Formula & Symmetry & Case & Theory & Ionization potential [eV] \\
\hline
Au2 Ca1 S2 Sc2 Se4 Sr1 (111) & P2/c & from the bulk band edges & ML-r2SCAN & 4.94 \\